the (110) Mg₆Sc surface [Cmcm, No. 63] was studied in ML-r2SCAN meta-GGA, where its surface energy per unit area equals 0.81 J/m2.
Within ML-r2SCAN meta-GGA, the (0001) La₂PbC surface [P6₃/mmc, No. 194] is found to have a surface energy per unit area of 0.79 J/m2.